Approximate values from a learned model for possibly hypothetical materials.

We ran ML-r2SCAN on Zr6Cd23Sn (R3) and found that its dip reflectance is 51.1 %.
When Mg8Ir2Bi (#71) is calculated with ML-r2SCAN, the dip reflectance is 50.2 %.
We ran ML-r2SCAN on LaRu2IrP2 (#65) and found that its dip reflectance is 44.1 %.
We ran ML-r2SCAN+rVV10 on LuHCl (#166) and found that its dip reflectance is 22.1 %.
When La3HfNbNi5Rh12 (#99) is calculated with ML-r2SCAN, the dip reflectance is 54.3 %.
We ran ML-r2SCAN on RhSi3 (#63) and found that its dip reflectance is 47.1 %.
We ran ML-r2SCAN on Zr6Si2P (P-62m) and found that its dip reflectance is 38.1 %.
We ran ML-r2SCAN on ScBP (#187) and found that its dip reflectance is 38.5 %.
We ran ML-r2SCAN on Li2YMn4Se4S4 (#38) and found that its dip reflectance is 22.7 %.
When Nb5Mn4Ni (P4/mmm) is calculated with ML-r2SCAN, the dip reflectance is 57.3 %.
When Sr2Au6P5 (#139) is calculated with ML-r2SCAN, the dip reflectance is 40.7 %.
When In2Te (Cmm2) is calculated with ML-r2SCAN+rVV10, the dip reflectance is 59.3 %.
When Ni2Rh2Zn (#12) is calculated with ML-r2SCAN, the dip reflectance is 63.0 %.
We ran ML-r2SCAN on Al2CoMn (#123) and found that its dip reflectance is 43.4 %.
When Lu4ZnIn (#216) is calculated with ML-r2SCAN, the dip reflectance is 48.3 %.
When La13Y2Al10 (#12) is calculated with ML-r2SCAN, the dip reflectance is 57.7 %.
We ran ML-r2SCAN on GdZn2Ge4As2P (#164) and found that its dip reflectance is 40.3 %.
We ran ML-r2SCAN+rVV10 on CoTe16Ru3Pt4 (C2/m) and found that its dip reflectance is 49.8 %.
We ran ML-r2SCAN on CaIrZn2 (#166) and found that its dip reflectance is 51.8 %.
When DyAgSn (P63mc) is calculated with ML-r2SCAN, the dip reflectance is 44.0 %.
When Zn6In6Hg2Mo3 (#25) is calculated with ML-r2SCAN, the dip reflectance is 54.0 %.
We ran ML-r2SCAN on Ba2Pt3In2 (#12) and found that its dip reflectance is 39.7 %.
We ran ML-r2SCAN on Li14La7B4Mo4Ru8 (#65) and found that its dip reflectance is 50.3 %.
We ran ML-r2SCAN+rVV10 on Ce4Sr3ScTe8 (#166) and found that its dip reflectance is 12.3 %.